Estimated by a model fitted to DFT

When P6/mmm LaGa2(10-12) on Pm-3m YAg(110) is calculated with ML-r2SCAN+rVV10, the work of separation is 2.09 J/m².

When cadmium(0001) deposited on Sr-terminated strontium hafnate (010) (orthorhombic perovskite structure) is calculated with ML-r2SCAN+rVV10 (remark: this method failed a lab check: a work of adhesion's change between two substrates), the work of separation is 0.7 J/m².

We ran ML-r2SCAN+rVV10 on I4/m Ti5Se4(110) on Fm-3m TaC(100) and found that its work of separation is 1.12 J/m².

We ran ML-r2SCAN+rVV10 on orthorhombic aluminum tetraoxycarbide (110) covered by hexagonal Nb2AlC(0001) (remark: this method failed a lab check: work of separation) and found that its work of separation is 1.84 J/m².